According to ML-r2SCAN, the Mg3 Pd1 Y2(0001) surface in R-3m, No. 166 has a workfunction of 3.16 eV.